Neural-network predictions for materials that may not exist (not simulated directly)

Formula & Space group & Case & Theory & Remark & Result \\
\hline
TiN(100) [Fm$\bar{3}$m]/MgSb$_{2}$O$_{6}$(101) [P4$_{2}$/mnm] stack & - & - & ML-r2SCAN+rVV10 with HSE06 band edges & this method failed a lab check & electron barrier -0.06 eV \\
PbZr$_{x}$Sn$_{1-x}$O$_{3}$ (x = 0.75)/CaSn$_{x}$Ti$_{1-x}$O$_{3}$ (x = 0.25) heterojunction, strained to PrScO$_{3}$ (001) & - & - & an ML model of a dielectric-dependent hybrid + spin-orbit coupling & this method failed a lab check & electron barrier from the first layer into the second -0.21 eV \\
Cu & Fm-3m & dilute Mn solute & ML-DFT (r2SCAN) & - & heat of solution from its element 0.16 eV \\
ScNi$_{2}$Ga deposited on GaP(110) & - & - & ML-r2SCAN with HSE06 band edges & this method failed a lab check & electron barrier 1.02 eV \\
orthorhombic Mg$_{2}$ScZr$_{2}$ & #59 & - & ML-DFT (r2SCAN) & - & plasma frequency 2.61 eV \\
CoSn$_{2}$ deposited on InAs(001) & - & - & ML-r2SCAN with HSE06 band edges & this method failed a lab check & electron barrier -0.37 eV \\
tetragonal MgZnTe$_{2}$ & #122 & vanadium replacing magnesium & ML-r2SCAN+rVV10 with HSE06 band edges & further charges may be stable & transition level above valence band (+1/0) 0.99 eV \\
amorphous Ga42S58 & - & - & ML-r2SCAN+rVV10 & a learned potential made the glass & density 3.58 g/cm³ \\
MgZnCoF6 & P-31c & - & ML-r2SCAN+U & without LO-TO splitting & highest zone-center phonon frequency 523 cm⁻¹ \\
Mo3Pd on amorphous ZrO2 & - & - & ML-DFT (r2SCAN) & a learned potential made the glass & unrelaxed work of separation 2.38 J/m² \\
SrSn$_{x}$Ge$_{1-x}$O$_{3}$ (x = 0.75)/BiLuO$_{3}$ heterojunction, strained to KTaO$_{3}$ (001) & - & - & an ML model of a dielectric-dependent hybrid + spin-orbit coupling & this method failed a lab check & hole barrier from the first layer into the second -1.64 eV \\
As$_{2}$Se$_{3}$(010) [P2$_{1}$/c] on top of GeTe(11$\bar{2}$0) [R3m] & - & - & ML-r2SCAN+rVV10 & this method failed a lab check & work of separation 0.33 J/m² \\
Ni5SnF12 & I41md & - & ML-hybrid DFT (HSE06) & - & electronic permittivity 2.58 \\
VNi$_{2}$Ga deposited on GaP(110) & - & - & ML-r2SCAN with HSE06 band edges & this method failed a lab check & electron barrier 1.16 eV \\
HfSe$_{2}$ monolayer/Tl(10$\bar{1}$0) & - & - & ML-r2SCAN+rVV10 & - & unrelaxed work of separation 0.48 J/m² \\
a-In–B–Hf–O (18.5 at.% In, 12.3 at.% B, 7.7 at.% Hf and 61.5 at.% O) & - & - & ML-r2SCAN+rVV10 & a learned potential made the glass & formation energy -2.47 eV/atom \\